At the ML-DFT-r2SCAN level, amorphous B52Si25Y23 oxide (remark: a learned potential made the glass) shows a static dielectric constant of 7.01.
According to ML-DFT-r2SCAN, amorphous As39Zr33Te28 (remark: a learned potential made the glass) has a static dielectric constant of 22.5.
At the ML-DFT-r2SCAN level, amorphous Si60Ti29Y8Na3 oxide (remark: a learned potential made the glass) shows a static dielectric constant of 7.9.
According to ML-DFT-r2SCAN, amorphous 75.8MgO·24.2B2O3 (remark: a learned potential made the glass) has a static dielectric constant of 7.8.
According to ML-DFT-r2SCAN, amorphous Ge10Si15Te5S70 (remark: a learned potential made the glass) has a static dielectric constant of 5.60.
At the ML-DFT-r2SCAN level, amorphous Si60Ni22B18 oxide (remark: a learned potential made the glass) shows a static dielectric constant of 4.59.
According to ML-DFT-r2SCAN, amorphous 88.7Ta2O5·11.3ZrO2 (remark: a learned potential made the glass) has a static dielectric constant of 19.6.
According to ML-DFT-r2SCAN, amorphous 86.4GeO2·13.6Ga2O3 (remark: a learned potential made the glass) has a static dielectric constant of 6.95.
According to ML-DFT-r2SCAN, amorphous 57.3HfO2·30.3SiO2·12.4In2O3 (remark: a learned potential made the glass) has a static dielectric constant of 13.3.
According to ML-DFT-r2SCAN, amorphous Ta41Ca37La22 oxide (remark: a learned potential made the glass) has a static dielectric constant of 17.6.
At the ML-DFT-r2SCAN level, amorphous Y71Ge16Se13 (remark: a learned potential made the glass) shows a static dielectric constant of 17.6.
According to ML-DFT-r2SCAN, amorphous 55.2B2O3·35.2Ta2O5·9.5HfO2 (remark: a learned potential made the glass) has a static dielectric constant of 9.4.